Calculated results with some random noise added

Q: What does approximate HSE give for the Al vacancy in wurtzite AlN (remark: v_Al can rearrange into a lower defect)?
A: The ε(-/2-) − E_v is 2.38 eV.